{"formula": "amorphous Ti54Ge46 oxide", "xc": "ML-r²SCAN+rVV10", "remark": "a learned potential made the glass", "energy of formation [eV/atom]": -2.55}
{"formula": "Cu₂MgGe(112) surface", "sg": "Cmcm", "xc": "ML-DFT-r2SCAN", "E_vac − E_F [eV]": 4.30}
{"formula": "ZnGa2SnP4", "sg": "I-42m", "xc": "ML-DFT-r2SCAN", "total (electronic + ionic) dielectric constant": 12.0}
{"formula": "AlIr₄Mn(001) surface", "sg": "Cmmm", "xc": "ML-DFT-r2SCAN", "surface energy per unit area [J m⁻²]": 2.47}
{"formula": "In7BN8", "sg": "Cm", "case": "In on N's site", "xc": "ML-DFT-HSE06", "remark": "further charges may be stable", "(0/-) thermodynamic transition level above the valence band edge [eV]": 1.55}
{"formula": "Ga₂Cu₃Ca(112̄0) surface", "sg": "P6/mmm", "xc": "ML-DFT-r2SCAN", "E_vac − E_F [eV]": 3.93}
{"formula": "Cs4Cu2PdF12", "sg": "I41/amd", "xc": "ML-r²SCAN+U", "hole effective mass m_h* [m₀]": 6.9}
{"formula": "MoO₃", "sg": "Pnma", "case": "S dopant on an O site", "xc": "ML-DD-RSH-CAM", "remark": "further charges may be stable", "(0/-) thermodynamic transition level above the valence band edge [eV]": 3.77}
{"formula": "TlLiSiF₆", "sg": "P312", "case": "native F interstitial", "xc": "ML-r²SCAN with HSE06 band edges", "remark": "further charges may be stable", "(0/-) thermodynamic transition level above the valence band edge [eV]": 1.83}
{"formula": "non-crystalline Si₃₀.₁Ca₄.₉O₆₅", "xc": "ML-r²SCAN+rVV10", "remark": "a learned potential made the glass", "density [g/cc]": 2.38}
{"formula": "InAs/Al₀.₆₂₅Ga₀.₃₇₅As₀.₉₃₇₅Sb₀.₀₆₂₅ heterostructure, coherently strained to (001)-oriented GaSb", "xc": "ML-HSE06 + SOC", "remark": "this method failed a lab check", "valence band offset (InAs relative to Al₀.₆₂₅Ga₀.₃₇₅As₀.₉₃₇₅Sb₀.₀₆₂₅) [eV]": -0.08}
{"formula": "interface between ZrPb and amorphous ZrO₂", "xc": "ML-DFT-r2SCAN", "remark": "a learned potential made the glass; this method failed a lab check", "Φ_m,eff [eV]": 3.74}